Approximate values: calculated results with some random noise added.

The predicted conduction band step from Fe2O3 to CdSe for the F-43m CdSe(111)A/R-3c Fe2O3(0001) heterointerface, using approximate r²SCAN+rVV10 with HSE06 band edges, is about -1.30 eV.
What does approximate r²SCAN (VASP, relaxed) give for the ΔΦBn of P for Ge in plane 3 (site 4, with 2 Ge and 2 Si as neighbours) at a contact of amorphous Ti0.50(Si,Ge)0.50 on Si0.5Ge0.5, sample 1? -0.48 eV.
For Mn diffusing interstitially in tungsten disulphide (P6_3/mmc, bulk 2H, neutral, unpaired electrons: 3) (remark: In r2SCAN, at the highest saddle, 1.0 electrons are in levels that lie above the host's conduction edge or under 0.15 eV below it, so they may be the host's, and the defect may not hold this charge there), approximate HSE gives the ΔEm for migration in the (0 0 1) plane as 0.38 eV.
For N migration by the interstitial mechanism in ZrO2 (P42/nmc, tetragonal, charge -3) (remark: With this defect the whole of the smaller supercell can distort from the tetragonal structure, and fall in r2SCAN by 1.6 eV; The lowest form's or the saddle's largest moves, in the smaller cell and then in HSE06, add up to over 0.8 Å, so HSE06's value is less sure), the approximate r²SCAN three-dimensional migration energy is 1.23 eV.
With exchange and correlation described by approximate HSE, the binding energy Eb (Fermi level at the conduction band minimum, > 0 is attractive) for a complex of As on the Si site and an interstitial O atom in zinc-blende SiGe (ordered mixed crystal) (remark: As_Si–O_i(+1) can rearrange into a lower defect) is about -0.2 eV.
For a system consisting of a vertical BiOBr/MoTe2 heterostructure of monolayers, the approximate r²SCAN+rVV10 with HSE06 band edges conduction band step from MoTe2 to BiOBr is -1.2 eV.
Modelling a complex of As at a substitutional site and As at a substitutional site in diamond-cubic germanium with approximate HSE, one finds that the binding energy Eb (Fermi level in the middle of the gap, > 0 is attractive) is -0.44 eV.
For reference, the approximate HSE binding energy Eb (Fermi level in the middle of the gap, > 0 is attractive) for a complex of P on the N site and the Ga self-interstitial in wurtzite gallium(III) nitride (P6_3mc) is about 0.36 eV.
When AuAl2(111)/1L-GeS (remark: the sheet didn't stay whole) is treated with approximate r²SCAN+rVV10, the unrelaxed W_sep is 1.4 J m-2.
The migration barrier along [0 1 0] for La diffusing interstitially in aluminium oxide (C2/m, θ-phase, +3 charge state), according to approximate HSE, is 1.66 eV.
For a complex of C on the O site and an interstitial H atom in hafnium zirconate (Pc, ordered mixed crystal), approximate PBE0 gives the (+5/+3) defect level above the top of the valence band as about 3.0 eV.
The short answer is that the approximate r²SCAN relative energy for In-site substitution in the fourth In0.5Ga0.5P atomic layer (main interface site = 0) for an interfacial Be impurity occupying the Al, Ga or In site in the In0.5Al0.5P-on-In0.5Ga0.5P(001) heterostructure (impurity sheet density 1.55×10¹⁴ cm⁻²) is 0.11 eV.
Approximate HSE puts the energy of segregation to the interface from within In0.5Ga0.5P for C replacing As or P at the interface of In0.5Ga0.5P grown on GaAs(001) (impurity sheet density 1.56×10¹⁴ cm⁻²) at about -0.32 eV.
The approximate HSE06 with spin–orbit coupling functional places the conduction band step from In0.3125Ga0.6875As to GaAs for the InGaAs (31.25% In)/GaAs heterojunction, pseudomorphic on GaAs(001) at about 0.33 eV.
Q: What is the approximate HSE binding energy Eb (Fermi level at the host's own trapped electron's level, > 0 is attractive) for P on Si's site next to a vacancy of O in ZrSiO4 (I41/amd) (remark: some electrons of P_Si(-3) may be the host's own)? A: 1.5 eV.
If approximate HSE is used for a complex of vanadium on the Si site and an interstitial H atom in 4H-carborundum (P6_3mc), the resulting binding energy Eb (neutral pair from neutral constituents, > 0 is attractive) is about 1.8 eV.
Here the conduction band step from Ge to MgS0.875Se0.125 for the Ge/MgSSe (12.5% Se) heterojunction, pseudomorphic on Ge(110) (remark: this method failed a lab check: barrier for electrons) is given by approximate HSE06 with spin–orbit coupling as about 0.41 eV.
The energy of segregation to the interface from within In0.5Al0.5P for substitutional Sb on the P site at the In0.5Al0.5P/In0.5Ga0.5P(001) interface (impurity sheet density 1.55×10¹⁴ cm⁻²), according to approximate HSE, is -0.20 eV.
